Predictions of a model fitted to DFT for materials that may not exist (not simulated directly)

[ML-r2SCAN meta-GGA] amorphous Ni32Hf40B18Ta10 (remark: a learned potential made the glass; the modulus is about 15% above a fully relaxed glass's): elastic modulus = 129 GPa
[ML-r²SCAN+U] Ga₂AlVO₆ in C2/c, monoclinic: predicted energy band gap = 1.8 eV
[ML-r²SCAN+rVV10] PtCoO₂ (011̄2) (R3̄m) grown on SiC₂N₄ (100) (Pn3̄m) (remark: this method failed a lab check): interfacial work of separation = 1.2 J/m2
[ML-r²SCAN+rVV10 with HSE06 band edges] Cu₆NbVTe₈ in P4̄2m, tetragonal, tantalum at the niobium position (remark: further charges may be stable): charge-state transition level (0/-) referenced to the VBM = 1.2 eV
[ML-DFT (PBEsol)] Ni₃Pt₇ in C2/m, monoclinic: bulk resistivity at room temperature = 15 uOhm cm
[ML-r2SCAN meta-GGA] Lu₂MgGe₂ in P4/mbm, tetragonal, Mg and Lu on each other's sites, charge: 0: site-exchange energy for two neighboring atoms = 1.7 eV
[ML-r2SCAN meta-GGA] HfRh₆Ga₅ in Cmmm, orthorhombic: compression modulus = 208 GPa
[ML-r²SCAN+rVV10] Cu₂C₄As₂H₃SCl in P1̄, triclinic: hole eff. mass = 2.7 m_0
[ML-r²SCAN+rVV10 with HSE06 band edges] Sr₃SiO (010) (Pnma) grown on DyNiSb (110) (F4̄3m) (remark: 4f levels left out): VBO (film relative to the substrate) = 0.1 eV
[ML-r2SCAN meta-GGA] RbAlGe₃O₈ in P2/m, monoclinic: compression modulus = 113 GPa
[ML-r2SCAN meta-GGA] Nb₁₂S₂₉ in C2/m, monoclinic, (0 0 1) surface plane: ΔE_ads(OH) at the r²SCAN level = 0.4 eV
[ML-r²SCAN+rVV10] Li₉H₁₀O₃ in P2₁, monoclinic: hole eff. mass = 7 m_0
[ML-r2SCAN meta-GGA] Sr7MgTa32O88 in P312: E_form = -3.2 eV/atom
[ML-r²SCAN+rVV10 with HSE06 band edges] YB₄ (100) (P4/mbm) contact on GeSe (100) (Pnma) (remark: this method failed a lab check): barrier height ΦBn = 0.5 eV
[an ML model of a learned potential] amorphous Ge48Ga12S40: mass density ρm = 3.9 g/cm3
[ML-r²SCAN with HSE06 band edges] Ta₂B in contact with 6H-SiC (0001̄) (remark: this method failed a lab check): barrier height ΦBn = 1.1 eV